Surrogate-model predictions

ML-HSE06 gives a H–Cu defect pair (H_{i}–Cu_{i}) in monoclinic HfO2 in P2_1/c, no. 14 an E_b (Cu_{i}^{-1} + H_{i}^{-1} ⇌ (Cu_{i}–H_{i})^{-2}, isolated defects minus complex) of 0.15 eV.